Estimated by a model fitted to DFT

wurtzite GaN, vacancy on the N sublattice directly beside Y occupying one Ga site
functional: ML-HSE06
remark: shallow levels aren't counted
ε(+1/0) above the valence band maximum: 2.7 eV

ferroelectric orthorhombic HfO2, complex of Ba in place of one Hf atom and Lu at a Hf site
functional: ML-HSE06
remark: shallow levels aren't counted
thermodynamic 0/-1 level above the valence band: 0.91 eV